{"compound": "GeTeS", "space_group": "Cc", "method": "ML-r2SCAN+rVV10", "B/G": 1.74}
{"compound": "Ce3HfO7", "space_group": "Cmcm", "method": "ML-r2SCAN+U", "B/G": 2.13}
{"compound": "P3SiZn2", "space_group": "Cmme", "method": "ML-DFT (r2SCAN)", "B/G": 2.15}
{"compound": "GaHfRu2", "space_group": "P4/mmm", "method": "ML-DFT (r2SCAN)", "B/G": 2.16}